Surrogate-model predictions for real and hypothetical materials:

formula	space group	method	resistivity at 300 K [μΩ cm]
CaCu₂PdB	I4/mmm, No. 139	ML-r2SCAN	17